Task: estimate the ML-r2SCAN+rVV10 result for tetragonal BaHg6Ge2 in No. 123.
Answer: shear modulus 12.4 GPa